ML-r²SCAN predicts that Ni5PdZn6 (Pc) has a ħω_p of 5.51 eV.